Machine-learning estimates, not calculations

With ML-estimated r²SCAN+rVV10, we obtain for NbFeSb(110) [F-43m] covered by Sr2GeSe4(010) [Ama2] a work of separation W_sep of 1.38 J m⁻². With ML-estimated r²SCAN+rVV10, we obtain for Li3PO4(100) [Pnma] covered by NdB6(111) [Pm-3m] (remark: this method failed a lab check: work of separation) a work of separation W_sep of 0.74 J m⁻². With ML-estimated r²SCAN+rVV10, we obtain for the interface between Co(0001) and TiAl-ended antiperovskite-type Ti3AlN(001) (remark: this method has passed no lab check, and failed one on pairs that react) a work of separation W_sep of 3.74 J m⁻². Calculations on the interface between Al3Sc(111) and anti-anatase-type Mo2N(001) with ML-estimated r²SCAN+rVV10 (remark: this method has passed no lab check, and failed one on pairs that react) yield a work of separation W_sep of 3.06 J m⁻². With ML-estimated r²SCAN+rVV10, we obtain for BeS(100) [F-43m] covered by Ni2Ge(001) [Pnma] (remark: this method failed a lab check: work of separation) a work of separation W_sep of 1.77 J m⁻². With ML-estimated r²SCAN+rVV10, we obtain for PrB6(111) [Pm-3m] covered by PtSi(011) [Pnma] a work of separation W_sep of 1.88 J m⁻². Calculations on R-3m PdCoO2(01-12) on Fm-3m PmPo(100) with ML-estimated r²SCAN+rVV10 yield a work of separation W_sep of 2.12 J m⁻². Calculations on Pnma TiSi(110) on P-3m1 La2O3(01-11) with ML-estimated r²SCAN+rVV10 (remark: this method failed a lab check: work of separation) yield a work of separation W_sep of 1.35 J m⁻². Calculations on R-3m Sb(0001) on P42/m La2Pd2O5(100) with ML-estimated r²SCAN+rVV10 (remark: this method failed a lab check: work of separation) yield a work of separation W_sep of 0.56 J m⁻². Calculations on LiC(101) [Immm] covered by Zr(10-11) [P6_3/mmc] with ML-estimated r²SCAN+rVV10 (remark: this method failed a lab check: work of separation) yield a work of separation W_sep of 2.23 J m⁻². With ML-estimated r²SCAN+rVV10, we obtain for Tm(0001) [P6_3/mmc] covered by YPt2(110) [Fd-3m] a work of separation W_sep of 3.82 J m⁻². With ML-estimated r²SCAN+rVV10, we obtain for PdSi(101) [Pnma] covered by Ta2GaC(0001) [P6_3/mmc] a work of separation W_sep of 4 J m⁻². With ML-estimated r²SCAN+rVV10, we obtain for SrAgP(10-10) [P6_3/mmc] covered by Fe(100) [Im-3m] (remark: this method failed a lab check: work of separation) a work of separation W_sep of 1.96 J m⁻². With ML-estimated r²SCAN+rVV10, we obtain for AlGaN2(100) [Pmc2_1] [wurtzite (11-20)] covered by C(110) [Fd-3m] a work of separation W_sep of 2.49 J m⁻². Calculations on InP(100) [F-43m] covered by ZrRu(100) [Pm-3m] with ML-estimated r²SCAN+rVV10 (remark: this method failed a lab check: work of separation) yield a work of separation W_sep of 3.49 J m⁻². Calculations on I4/mmm Sr3Ti2O7(001) on I-42d ZnGeAs2(100) with ML-estimated r²SCAN+rVV10 yield a work of separation W_sep of 1.07 J m⁻².